Compound & Theory & Remark & E-modulus [GPa] \\
\hline
amorphous Si96Zr4 oxynitride with 20% N & ML-r2SCAN+rVV10 & a learned potential made the glass & 97 \\